Machine-learning estimates, not calculations

Compound; Method; Remark; Ideal work of separation [J/m²]
film of P-3m1 CaMg2As2(0001) on F-43m SiGe(110); ML-r²SCAN+rVV10; -; 0.97
film of P4/nmm ZrSiS(001) on Fm-3m La(110); ML-r²SCAN+rVV10; -; 1.83
film of Fddd TiSi2(111) on I4_1md TaAs(103); ML-r²SCAN+rVV10; -; 1.69
interface between Cr(110) and Pd2Si(0001); ML-r²SCAN+rVV10; this method has passed no lab check, and failed one on pairs that react; 3.33
film of I4/mmm Ca4Bi2O(001) on P-3m1 Pr2O3(0001); ML-r²SCAN+rVV10; -; 0.83
film of P2_1/m Ir4Si5(001) on Pmc2_1 AlGaN2(010) [wurtzite (10-10)]; ML-r²SCAN+rVV10; this method failed a lab check: work of separation; 3.17
film of Fm-3m Al(111) on Pm-3m LaPd3(111); ML-r²SCAN+rVV10; -; 2.55
Cmcm HfSi2(001) on I4/mmm Ba2PbO4(110); ML-r²SCAN+rVV10; this method failed a lab check: work of separation; 2.78
film of Cmce KO(110) on Fm-3m HgF2(100); ML-r²SCAN+rVV10; -; 1.25
Pnma ZrPtGe(100) on P4/nmm NdSF(001); ML-r²SCAN+rVV10; this method failed a lab check: work of separation; 2.17
P6/mmm SrAg5(0001) on P63/mmc SrIn2P2(0001); ML-r²SCAN+rVV10; this method failed a lab check: work of separation; 1.88
film of Pnma Ni3B(010) on P6_3/mmc Zn(10-10); ML-r²SCAN+rVV10; -; 3.72
Cmcm YSi(010) on I41/amd TiO2(101); ML-r²SCAN+rVV10; this method failed a lab check: work of separation; 1.71
Fd-3m C(111) on R-3m RbErO2(0001); ML-r²SCAN+rVV10; -; 0.48
film of F-43m ZnSe(110) on I4/mmm K2HgO2(001); ML-r²SCAN+rVV10; -; 0.24
film of F-43m ZnTe(110) on P2_1/m HfSe3(001); ML-r²SCAN+rVV10; -; 0.2
film of P6_3/mmc RhTe(10-11) on I4/mcm Co2B(211); ML-r²SCAN+rVV10; -; 3.12
film of Pm-3m CuAu3(100) on I4/mcm Ta2B(001); ML-r²SCAN+rVV10; -; 4.63
film of Fm-3m Ag(100) on Im-3m W(110); ML-r²SCAN+rVV10; -; 3.1
P63/mmc Ti3AlC2(0001) on P6222 NbSi2(10-10); ML-r²SCAN+rVV10; -; 4.15
film of Pnma HfSi(210) on P6_3/mmc AlTi4N3(0001); ML-r²SCAN+rVV10; -; 3.93
Ca(111) on B-ended Mo2B(001) (CuAl2 structure); ML-r²SCAN+rVV10; this method has passed no lab check, and failed one on pairs that react; 2.41
Pm-3m CsCl(110) on Fm-3m CaS(100); ML-r²SCAN+rVV10; -; 0.42
film of R-3 ScCl3(0001) on P6_3mc GaN(0001)B; ML-r²SCAN+rVV10; -; 0.33